Estimates for ideal, clean interfaces

ML-estimated r2SCAN+rVV10 predicts that a rhombohedral NaYS2(10-14)/orthorhombic Rb2Se3(010) stack has a work of separation per unit area of 0.59 J m-2.
ML-estimated r2SCAN+rVV10 gives a monoclinic Ni3Sn4(100)/cubic AgCl(100) stack (remark: this method failed a lab check: work of separation) a work of separation per unit area of 1.55 J m-2.
ML-estimated r2SCAN+rVV10 predicts that a monoclinic ZrS3(001)/ferroelectric orthorhombic HfO2(110) stack has a work of separation per unit area of 0.69 J m-2.
ML-estimated r2SCAN+rVV10 gives F-43m BP(100) on Fm-3m BaF2(110) a work of separation per unit area of 1.08 J m-2.
ML-estimated r2SCAN+rVV10 predicts that an orthorhombic CuSe2(001)/orthorhombic Cu3Ge(001) stack has a work of separation per unit area of 1.35 J m-2.
ML-estimated r2SCAN+rVV10 predicts that a monoclinic NbAs2(20-1)/body-centered cubic V(110) stack has a work of separation per unit area of 3.87 J m-2.
ML-estimated r2SCAN+rVV10 gives Sr(111) on GaN(10−10) (wurtzite structure) (remark: this method failed its lab check) an interface separation energy of 1.72 J m-2.
ML-estimated r2SCAN+rVV10 predicts that P42/nmc Nb4O5(100) on Fm-3m SrTe(100) (remark: this method failed a lab check: work of separation) has a work of separation per unit area of 1.14 J m-2.